Values estimated by a neural network for possibly hypothetical materials (not simulated directly).

ML-HSE06 gives a Li(Mg) center in MgCu₂SiTe₃S (Cm) (remark: further charges may be stable) a transition level below conduction band (0/-1) of 1.64 eV.
ML-DD-RSH-CAM predicts that a V(F) center in KSbBrF₃ (P1̄) (remark: further charges may be stable) has a transition level below conduction band (0/-1) of 2.31 eV.